compound & space group & theory & spectral reflectance R(λ) at 550 nm [%] \\
\hline
BaAg5SnAu4 & I4mm & ML-r²SCAN & 66 \\
Pt5Ga & I-42m & ML-r²SCAN & 65 \\
Sr2Mg7Al3Zn6Sn4 & Cm & ML-r²SCAN & 67 \\
SrAu$_{2}$MgSi & I4mm, #107 & ML-r²SCAN & 58 \\
Yb$_{3}$Y$_{4}$MgSb$_{4}$ & I4mm, #107 & ML-r²SCAN & 36 \\
HfCoNiAl & F-43m & ML-r²SCAN & 49 \\
La$_{6}$PIrRu$_{2}$Au$_{2}$ & P4/mmm, #123 & ML-r²SCAN & 51 \\
AlGe$_{3}$Au$_{10}$ & P4/nbm, #125 & ML-r²SCAN & 69 \\